Output of a DFT surrogate for possibly hypothetical materials:

With ML-r2SCAN+D3, we obtain for amorphous As19Si8Se58S15 (remark: a learned potential made the glass) an E_form of -0.11 eV/atom.
Calculations on amorphous Ge32As18Se43Te7 with ML-r2SCAN+D3 (remark: a learned potential made the glass) yield an E_form of -0.07 eV/atom.
With ML-r²SCAN, we obtain for amorphous Sb53Ta38Ga9 oxynitride with 30% N (remark: a learned potential made the glass) an E_form of -1.75 eV/atom.
With ML-r2SCAN+D3, we obtain for amorphous Sb17Ga10Te47Se26 (remark: a learned potential made the glass) an E_form of -0.13 eV/atom.
With ML-r²SCAN, we obtain for amorphous Sr35As34Y26Al5 oxynitride with 40% N (remark: a learned potential made the glass) an E_form of -2.20 eV/atom.
With ML-r²SCAN, we obtain for amorphous S64Sc36 oxide (remark: a learned potential made the glass) an E_form of -2.65 eV/atom.
Calculations on glassy As0.23Te0.15S0.62 with ML-r2SCAN+D3 (remark: a learned potential made the glass) yield an E_form of 0.02 eV/atom.
With ML-r²SCAN, we obtain for amorphous Sb81Mg16Sr3 oxide (remark: a learned potential made the glass) an E_form of -1.99 eV/atom.
With ML-r2SCAN+D3, we obtain for glassy Ge0.49Sb0.08S0.43 (remark: a learned potential made the glass) an E_form of -0.10 eV/atom.
Calculations on amorphous Si85Al10La5 oxynitride with 30% N with ML-r²SCAN (remark: a learned potential made the glass) yield an E_form of -2.33 eV/atom.
Calculations on amorphous Si73Ti14Sr13 oxynitride with 15% N with ML-r²SCAN (remark: a learned potential made the glass) yield an E_form of -2.69 eV/atom.
With ML-r²SCAN, we obtain for Si21.9La10.8Ta2.1O65.2 glass (remark: a learned potential made the glass) an E_form of -3.18 eV/atom.
With ML-r2SCAN+D3, we obtain for glassy Ge0.05As0.09Sb0.16Se0.7 (remark: a learned potential made the glass) an E_form of -0.06 eV/atom.
Calculations on amorphous As51Al38Sc11 oxide with ML-r²SCAN (remark: a learned potential made the glass) yield an E_form of -2.56 eV/atom.
With ML-r²SCAN, we obtain for amorphous Al56Mg23Si12Ti9 oxide (remark: a learned potential made the glass) an E_form of -3.06 eV/atom.
With ML-r²SCAN, we obtain for glassy Mg0.51Si0.26Al0.23O1.38 (remark: a learned potential made the glass) an E_form of -2.96 eV/atom.